ML-r2SCAN+U predicts that MnInF5 [C2/c, #15] has an effective mass of holes of 7.1 m₀.
ML-r2SCAN+rVV10 with HSE06 band edges predicts that Pbam PbZrO3(001) on I-42d AgInS2(110), fit 2 has a valence band offset Ev(PbZrO3) − Ev(AgInS2) of -1.12 eV.
ML-r2SCAN+rVV10 gives a film of CuBr (110) on TiSi2 (010) (Fddd) (remark: this method failed a lab check) a separation work of 1.33 J/m2.
ML-r2SCAN+rVV10 gives BeS [P4_2/mnm, #136] (at 300 K) an isotopically pure lattice thermal conductivity of 82 W/mK.
ML-r2SCAN meta-GGA predicts that the (001) face of CaTa2Cd9 [I4_1/amd, #141] has a WF of 3.66 eV.
ML-r2SCAN meta-GGA gives Cl solute in Co at 400 K an intergranular segregation free energy of -1.27 eV.
ML-r2SCAN+rVV10 with HSE06 band edges predicts that the FePt (101)/ferroelectric orthorhombic HfO2 (100) contact, coincidence cell 2 (remark: this method failed a lab check) has an electron barrier height of 2.03 eV.
ML-HSE06 + SOC gives the Al0.5Ga0.5As0.8125Sb0.1875/GaAs heterojunction grown on Ge(110) (remark: this method failed a lab check) a conduction band offset Ec(GaAs) − Ec(Al0.5Ga0.5As0.8125Sb0.1875) of -0.22 eV.